Surrogate-model predictions for materials that may not exist.

The (001) surface of LaMgBi2 (space group P4/nmm) was studied in ML-r2SCAN, where its γ_surf equals 0.6 J/m^2. Ag1 Ge1 Sb1 Te3(102) (space group No. 14) was studied in ML-r2SCAN, where its γ_surf equals 0.2 J/m^2. Within ML-PBEsol, Sc1 Si1 Zr1(001) (space group No. 129) is found to have a γ_surf of 1.4 J/m^2. Within ML-r2SCAN+U+rVV10, the (113) surface of CuMgAs2O7 (space group P-1) is found to have a γ_surf of 0.9 J/m^2. Within ML-r2SCAN, the (101) surface of CuBS(AsS4) (space group P21/c) is found to have a γ_surf of 0.1 J/m^2. Within ML-LDA, Al3 Lu1 Ni2(10-11) (space group No. 191) is found to have a γ_surf of 2.0 J/m^2. The (105) surface of Cd16Be3SnSe20 (space group I-4) was studied in ML-r2SCAN, where its γ_surf equals 0.4 J/m^2. Au1 Sc1 Te2(011) (space group No. 38) was studied in ML-r2SCAN+rVV10, where its γ_surf equals 0.5 J/m^2. Ir1 O13 Pb4 Tc1 W2(101) (space group No. 1) was studied in ML-r2SCAN, where its γ_surf equals 0.8 J/m^2. Ga1 Lu2 Ni2(001) (space group No. 71) was studied in ML-r2SCAN, where its γ_surf equals 1.4 J/m^2. Within ML-r2SCAN, Mg1 N4 Sc1 Ta2(0001) (space group No. 164) is found to have a γ_surf of 2.5 J/m^2. Within ML-r2SCAN, Ca1 Cl6 Ga1 Na1(03-32) (space group No. 150) is found to have a γ_surf of 0.2 J/m^2. B3 Co3 N4(10-11) (space group No. 186) was studied in ML-r2SCAN, where its γ_surf equals 1.4 J/m^2. Within ML-r2SCAN, Al2 B3 Ba7 H8 Lu7 O22(10-11) (space group No. 154) is found to have a γ_surf of 1.0 J/m^2. In4 Mg1 Sc5(101) (space group No. 47) was studied in ML-r2SCAN, where its γ_surf equals 1.2 J/m^2. Within ML-r2SCAN, K1 O7 Zn3(001) (space group No. 59) is found to have a γ_surf of 0.3 J/m^2.